Estimates, from a fitted model

compound | ML-estimated energy gap [electron volts]
V2AgSb3Te10 = 0.08
Cs4TaRe2Cl17 = 1.8
Pb0.89Sr0.11Te = 0.45
Li2MnGeTe4 = 1.0
Bi2CuTaTe4 = 0.44
Sn0.2Te0.8Br2 = 1.9
Pb0.05Ge0.95Se = 1.0
Dy4Te3Se4 = 1.0